Neural-network predictions for possibly hypothetical materials

MgMoO (P21/m); ML-r2SCAN; magnetic moment 0.000 μ_B/atom